Approximate values: calculated results with some random noise added.

In this work, the E_mig along [0 0 1] for interstitial F (Fᵢ) diffusion in N₂OSi₂ (No. 36, orthorhombic, 1- charge state) at the approximate HSE level is about 0.80 eV.
The entry for interstitial Sb (Sbᵢ) diffusion in GaP (No. 216, zinc-blende, 1- charge state) records the approximate r²SCAN E_m (3D) as 1.8 eV.
For a system consisting of interstitial Ni (Niᵢ) diffusion in C (No. 227, diamond-cubic, neutral charge state), the approximate HSE E_m (3D) is 0.6 eV.
Density functional theory with approximate HSE puts the E_mig along [0 0 1] for interstitial Ti (Tiᵢ) diffusion in HfO₂ (No. 29, polar orthorhombic, 4+ charge state) at about 2.59 eV.
Our approximate HSE estimate of the migration barrier within the (0 0 1) plane for interstitial Pt (Ptᵢ) diffusion in BN (No. 194, hexagonal, neutral charge state) is 0.5 eV.
Evaluating the E_mig along [0 0 1] for interstitial Na (Naᵢ) diffusion in O₂Si (No. 154, α-quartz, 1+ charge state) with approximate r²SCAN gives 0.0 eV.
For interstitial Ru (Ruᵢ) diffusion in BeO (No. 186, wurtzite, 1+ charge state, unpaired electrons: 1), we find the approximate r²SCAN migration barrier within the (0 0 1) plane to be 1.4 eV.
Approximate HSE puts the E_mig along [0 0 1] for Ti migration by the vacancy mechanism in ZrO2 (P21/c, monoclinic, on Zr's site, paired with a vacancy of Zr, charge -4) at about 2.3 eV.
The entry for interstitial S (Sᵢ) diffusion in MgO (No. 225, rock-salt, neutral charge state) records the approximate r²SCAN E_m (3D) as 0.7 eV.
If approximate r²SCAN is used for diffusion of Nb-site Mo via Nb vacancies in Nb (No. 229, bcc), the resulting E_m (3D) is about 1.06 eV.
The approximate HSE data give the migration barrier within the (0 0 1) plane for interstitial Au (Auᵢ) diffusion in OSn (No. 129, tetragonal, 1+ charge state) as about 0.6 eV.
Approximate r²SCAN | B migration by the interstitial mechanism in Au (Fm-3m, fcc) | E_m (3D) | about 0.9 eV
System: interstitial F (Fᵢ) diffusion in Pt (No. 225, fcc); functional: approximate r²SCAN; E_m (3D): about 0.25 eV.
